BaSn$_{3}$Au$_{2}$ (space group P6/mmm), (21$\bar{3}$1) slab
functional: ML-r²SCAN
surface energy per unit area: 0.46 J m-2

Nb4V3Fe (space group Im-3m), (211) surface
functional: ML-r²SCAN
surface energy per unit area: 2.57 J m-2